Neural-network predictions for real and hypothetical materials (not simulated directly)

VI$_{2}$ homobilayer by ML-r2SCAN+rVV10 (remark: this method failed a lab check) → work of separation W$_{sep}$ 0.21 J/m2
largely disordered TiZr on amorphous Al$_{2}$O$_{3}$ by ML-DFT (r2SCAN) (remark: a learned potential made the glass) → unrelaxed interfacial separation energy per unit area 4.4 J/m2
K in Ni at 650 K by ML-DFT (r2SCAN) → free energy of solute segregation to grain boundaries -2.0 eV
film of Pnma TiSi (210) on P-3m1 SrMg$_{2}$N$_{2}$ (10-11) by ML-r2SCAN+rVV10 with HSE06 band edges (remark: this method failed a lab check) → Schottky barrier Φ$_{n}$ 1.4 eV
Mg2Ti3O8 (space group P63mc), F on O's site by ML-hybrid DFT (HSE06) (remark: further charges may be stable) → (+1/0) donor level above the valence band 3.7 eV
Ta$_{2}$O$_{5}$ (111) (B-type pentoxide type)–Ir (111) interface by ML-r2SCAN+rVV10 with HSE06 band edges → Schottky barrier Φ$_{n}$ 1.6 eV
CaHfO$_{3}$/SrZrO$_{3}$, strained to Y$_{0.5}$Bi$_{0.5}$ScO$_{3}$ (001) by an ML model of a dielectric-dependent hybrid + spin-orbit coupling (remark: this method failed a lab check) → valence band discontinuity ΔE$_{v}$ (positive if higher in CaHfO$_{3}$) 0.1 eV
orthorhombic MnF$_{2}$·H$_{2}$O (space group Pnma), point defect V$_\text{Mn}$[0], Mn-rich chemical potentials by ML-r2SCAN+U+rVV10 → E$_{form}$ 4.7 eV
tetragonal BaY$_{2}$F$_{8}$ (space group P4/mmm) by ML-hybrid DFT (HSE06) → predicted electronic band gap 8.9 eV
tetragonal Y$_{2}$RhAl$_{4}$Ge$_{2}$ (space group I4/mmm) by ML-DFT (r2SCAN) → K$_{0}$ 98 GPa
cubic Rb$_{2}$PtH$_{6}$ (space group Fm-3m), point defect Sb$_\text{H}$ by ML-r2SCAN with HSE06 band edges (remark: further charges may be stable) → (+1/0) donor level above the valence band 1.8 eV
orthorhombic Ca$_{2}$LaFe$_{3}$O$_{8}$ (space group Pmc2$_{1}$), for T = 300 K by ML-r2SCAN+U → monoisotopic lattice thermal conductivity 3.2 W/m·K